Machine-learning estimates for materials that may not exist (not simulated directly):

[ML-r²SCAN+rVV10 with HSE06 band edges] ZnZrS3(11-20) [R3c] with a monoclinic Pd5B2(201) overlayer (remark: this method failed a lab check): Φ_Bn = 0.7 eV